## orthorhombic C12H44Li12In2N6O4 in Ima2, no. 46
ML-r2SCAN+rVV10 results
m*_DOS,h: 11.3 m_e

## monoclinic AgB7H6Pt5 in P2_1/c, no. 14
ML-r2SCAN+rVV10 results
m*_DOS,h: 1.84 m_e

## monoclinic B2O6PbRa in P2_1, no. 4
ML-r2SCAN results
m*_DOS,h: 7.3 m_e

## LaWPdO6 in P-31c
ML-r2SCAN results
m*_DOS,h: 9.9 m_e

## rhombohedral Cr2Na2O8Pb in R-3m, no. 166
ML-r2SCAN results
m*_DOS,h: 8.0 m_e

## hexagonal InMnNd3S7 in P6_3, no. 173
ML-r2SCAN results
m*_DOS,h: 3.78 m_e

## SrZnGe2N3F3 in P-1
ML-r2SCAN results
m*_DOS,h: 4.2 m_e

## monoclinic FeS3Sm in C2/m, no. 12
ML-r2SCAN results
m*_DOS,h: 2.45 m_e

## monoclinic Al2O5Ru in C2/c, no. 15
ML-r2SCAN+U results
m*_DOS,h: 6.7 m_e

## Ca4SbTe3Rh3Br8 in P312
ML-r2SCAN+rVV10 results
m*_DOS,h: 3.69 m_e

## hexagonal AsCl7HgK2 in P6_3/mmc, no. 194
ML-r2SCAN+rVV10 results
m*_DOS,h: 3.76 m_e

## trigonal Ac2AsFO in P3m1, no. 156
ML-r2SCAN results
m*_DOS,h: 3.51 m_e

## triclinic As4O9Ti2 in P-1, no. 2
ML-r2SCAN+U results
m*_DOS,h: 5.1 m_e

## ZnMnIn2O6 in R3
ML-r2SCAN+U results
m*_DOS,h: 6.0 m_e

## monoclinic F8Ge2Si in C2/m, no. 12
ML-r2SCAN+rVV10 results
m*_DOS,h: 6.3 m_e

## SrTlPS4 in P21/m
ML-r2SCAN+rVV10 results
m*_DOS,h: 2.61 m_e